Learned estimates of DFT results (not simulated directly).

Within ML-DFT-HSE06, Ra2VN3 (Cmcm) is found to have an estimated VBM–CBM gap of 1.78 eV.
Within ML-HSE06 on a learned potential's paths, Ga migration by the vacancy mechanism in MgGaRhO4 (Imma) (charge: 2, path: the easiest) is found to have an E_m of 0.96 eV.